Task: estimate the ML-r²SCAN with HSE06's shift result for glassy Ge43Sb22Se21Te14 (remark: a learned potential made the glass; this method failed a lab check).
Answer: predicted E_Tauc 0.40 eV

Q: What does ML-DFT-HSE06 give for the (112) surface of Dy2MoO6 (space group C2/c) (from the bulk band edges) (remark: 4f levels left out)?
A: The E_vac − E_VBM is 7.41 eV.

Q: What does ML-r²SCAN+rVV10 give for Ta4La2SnSe9 (011) (space group C2/m, no. 12)?
A: The E_surf is 0.60 J/m2.

Q: What does ML-DFT-r2SCAN give for Y2PtO5 (space group Cmcm, no. 63)?
A: The E_form is -2.60 eV/atom.

Task: estimate the ML-RPBE result for Fe4AlGe3 (10-11) (space group R3, no. 146).
Answer: RPBE ΔE_ads(*H) -0.21 eV

Task: estimate the ML model of a dielectric-dependent hybrid with spin–orbit coupling result for the interface of β-AlGaO3 with β-Al2O3 grown on β-Al1.25In0.25Ga0.5O3(001) (remark: this method failed a lab check).
Answer: valence band offset Ev(first layer) − Ev(second layer) 0.22 eV

Task: estimate the ML-r²SCAN+rVV10 result for Ba6NiPt2 (20-3) (space group C2/m, no. 12).
Answer: E_surf 0.36 J/m2

Q: What does ML-r²SCAN+rVV10 give for P12H20As6O8S2Be (space group C2/m)?
A: The mh* is 2.64 mₑ.

Q: What does ML-r²SCAN and HSE06 give for La2MoO6 (space group P2_1/c, no. 14)?
A: The ε(0) is 27.3.

Q: What does ML-r²SCAN+rVV10 give for Li3YbBr6 (space group R3, no. 146)?
A: The E_form is -1.78 eV/atom.

Q: What does ML-r²SCAN+rVV10 give for glassy 70.1SiO2–14.9Na2O–14.9GeO2 (mol%) (remark: a learned potential made the glass)?
A: The Young modulus is 55 GPa.

Task: estimate the ML-r²SCAN+rVV10 result for Cs2KSbCl6 (space group P21/c) (remark: without LO-TO splitting).
Answer: maximum zone-center phonon frequency (no LO-TO splitting) 261 cm⁻¹

Q: What does ML-r²SCAN+rVV10 give for a lutetium oxide (110)/silicon(111) stack, fit 2 (remark: this method failed a lab check)?
A: The work of interfacial separation is 1.81 J/m2.

Task: estimate the ML-DFT-r2SCAN result for Mg13Ir3 (space group P6_3/mmc, no. 194).
Answer: shear modulus 31.3 GPa

Q: What does ML-DFT-r2SCAN give for Sr6N2Po3 (space group I4/mmm, no. 139)?
A: The B0 is 35.6 GPa.

Q: What does ML-DFT-HSE06 give for In3TeSe3 (space group C2/m, no. 12)?
A: The predicted band gap Eg is 0.24 eV.

Task: estimate the ML-r²SCAN+rVV10 result for the (210) surface of Ni5SnP (space group P4/mmm).
Answer: WF 4.71 eV

Q: What does ML-r²SCAN+rVV10 give for glassy Si0.5Al0.5O0.7N0.7 (remark: a learned potential made the glass)?
A: The gravimetric density is 2.98 g cm⁻³.

Task: estimate the ML-PBEsol with spin–orbit coupling result for Li4Ag3 (space group Immm, no. 71).
Answer: ρ(300 K) 8.9 μΩ cm

Q: What does ML-r²SCAN+rVV10, without spin-orbit coupling, averaged at 300 K, over all directions give for LuCuZn2Te4 (space group R3m)?
A: The average hole effective mass is 0.43 mₑ.

Task: estimate the ML-DFT-r2SCAN result for Hf4IrAg (space group P4/mmm).
Answer: plasma frequency 3.56 eV

Q: What does ML-RPBE give for Y2Pt4PdAs3 (112) (space group P-4m2, no. 115)?
A: The RPBE ΔE_ads(*H) is -0.25 eV.

Q: What does ML-DFT-r2SCAN give for Y5V30Se16S24 (space group P1, no. 1) (remark: without LO-TO splitting)?
A: The maximum zone-center phonon frequency (no LO-TO splitting) is 393 cm⁻¹.

Q: What does ML-r²SCAN with HSE06 band edges give for a film of ZrNi2Ga on c-BN(110) (remark: this method failed a lab check)?
A: The n-type Schottky barrier height is 2.83 eV.